# Output of a DFT surrogate for real and hypothetical materials (not first-principles results)

- a-SiBPN (atomic ratio Si:B:P:N = 57:17:22:4): ML-r2SCAN meta-GGA (remark: a learned potential made the glass) formation energy 0.0 eV/atom
- amorphous Zr65Ga24Nb11 oxide: ML-r2SCAN+rVV10 (remark: a learned potential made the glass) formation energy -3.2 eV/atom
- FeCoZrSi amorphous alloy (atomic ratio Fe:Co:Zr:Si = 77:10:6:7): ML-r2SCAN meta-GGA (remark: a learned potential made the glass) formation energy 0.0 eV/atom
- amorphous Ge16Se62Sb22: ML-r2SCAN+rVV10 (remark: a learned potential made the glass) formation energy -0.2 eV/atom
- WSiB amorphous alloy (atomic ratio W:Si:B = 64:30:6): ML-r2SCAN meta-GGA (remark: a learned potential made the glass) formation energy 0.1 eV/atom
- amorphous Al66La17Ti17 oxide: ML-r2SCAN+rVV10 (remark: a learned potential made the glass) formation energy -3.4 eV/atom
- amorphous Hf92Zn8 oxynitride with 50% N: ML-r2SCAN+rVV10 (remark: a learned potential made the glass) formation energy -2.6 eV/atom
- a-SbSeCl (atomic ratio Sb:Se:Cl = 25:17:58): ML-r2SCAN+rVV10 (remark: a learned potential made the glass) formation energy -0.5 eV/atom
- a-GeAsTeSe (atomic ratio Ge:As:Te:Se = 10:22:43:25): ML-r2SCAN+rVV10 (remark: a learned potential made the glass) formation energy 0.0 eV/atom
- amorphous Si62Pb19Al19 oxynitride with 80% N: ML-r2SCAN+rVV10 (remark: a learned potential made the glass) formation energy -1.3 eV/atom
- a-WBN (atomic ratio W:B:N = 51:45:4): ML-r2SCAN meta-GGA (remark: a learned potential made the glass) formation energy 0.0 eV/atom
- a-CoSiB (atomic ratio Co:Si:B = 60:11:29): ML-r2SCAN meta-GGA (remark: a learned potential made the glass) formation energy -0.1 eV/atom
- a-GeTeSeS (atomic ratio Ge:Te:Se:S = 23:18:24:35): ML-r2SCAN+rVV10 (remark: a learned potential made the glass) formation energy -0.2 eV/atom
- a-InSiPSe (atomic ratio In:Si:P:Se = 12:15:6:67): ML-r2SCAN+rVV10 (remark: a learned potential made the glass) formation energy -0.3 eV/atom
- a-Zn32.7Hf11.5O55.8: ML-r2SCAN+rVV10 (remark: a learned potential made the glass) formation energy -2.3 eV/atom
- amorphous Y84La16 oxide: ML-r2SCAN+rVV10 (remark: a learned potential made the glass) formation energy -3.8 eV/atom
- amorphous In85Ta15 oxide: ML-r2SCAN+rVV10 (remark: a learned potential made the glass) formation energy -2.0 eV/atom
- amorphous B9Se48Te43: ML-r2SCAN+rVV10 (remark: a learned potential made the glass) formation energy 0.0 eV/atom
- amorphous Si94Al6 oxynitride with 80% N: ML-r2SCAN+rVV10 (remark: a learned potential made the glass) formation energy -1.4 eV/atom
- amorphous Zn70Si22Ti8 oxide: ML-r2SCAN+rVV10 (remark: a learned potential made the glass) formation energy -2.1 eV/atom
- a-Ta16.1Al9.7Zr6.5O67.7: ML-r2SCAN+rVV10 (remark: a learned potential made the glass) formation energy -3.2 eV/atom
- amorphous Fe80Ni12Ti8: ML-r2SCAN meta-GGA (remark: a learned potential made the glass) formation energy 0.1 eV/atom
- a-Ta13.4Te9.6Ge8.1O68.9: ML-r2SCAN+rVV10 (remark: a learned potential made the glass) formation energy -2.2 eV/atom
- a-Sn23Al12.4O64.6: ML-r2SCAN+rVV10 (remark: a learned potential made the glass) formation energy -2.2 eV/atom
- a-Si21B6.8P4.7Y1.4O66.1: ML-r2SCAN+rVV10 (remark: a learned potential made the glass) formation energy -2.8 eV/atom
- a-BaSbTe (atomic ratio Ba:Sb:Te = 26:21:53): ML-r2SCAN+rVV10 (remark: a learned potential made the glass) formation energy -0.7 eV/atom
- amorphous S38W39Zn16In7 oxide: ML-r2SCAN+rVV10 (remark: a learned potential made the glass) formation energy -2.0 eV/atom
- a-B16.8K14.6Si10.6Sr2.2O55.8: ML-r2SCAN+rVV10 (remark: a learned potential made the glass) formation energy -2.7 eV/atom
- amorphous Zr51Na29Ge20 oxide: ML-r2SCAN+rVV10 (remark: a learned potential made the glass) formation energy -2.9 eV/atom
- amorphous La71Ta19Sb10 oxide: ML-r2SCAN+rVV10 (remark: a learned potential made the glass) formation energy -3.4 eV/atom
- CoYMo amorphous alloy (atomic ratio Co:Y:Mo = 87:7:6): ML-r2SCAN meta-GGA (remark: a learned potential made the glass) formation energy 0.1 eV/atom
- amorphous C37H32La31 at 2.379 g/cm³: ML-r2SCAN+rVV10 (remark: a learned potential made the glass) formation energy -0.4 eV/atom